compound, space group, method, remark, result
Pnma Co2Si(101) on Pnna BiNbO4(010), -, ML-r2SCAN+rVV10, this method failed a lab check, interfacial work of separation 1.28 J/m^2
La16In4Te3Se8S, P-3m1, ML-r2SCAN+rVV10, -, estimated band gap 0.00 eV
"Sn(110) covered by LaRu2(111), coincidence cell 2", -, ML-r2SCAN+rVV10, this method failed a lab check, interfacial work of separation 2.46 J/m^2
monolayer MoS2 in contact with NbN(100), -, ML-r2SCAN+rVV10 with HSE06 band edges, this method failed a lab check, n-type barrier height 0.26 eV